Rough figures, taken from calculations and perturbed at random

compound & system & method & remark & pair binding energy (N_O(+3) + Y_Al(+1) → N_O–Y_Al(+4)) [eV] \\
\hline
alpha-Al2O3 & Y substituting for Al paired with substitutional N on the O site at nearest-neighbour distance & approximate HSE06 & N_O–Y_Al(+4) may not be converged; the host may rearrange around N_O–Y_Al(+4) & 0.8 \\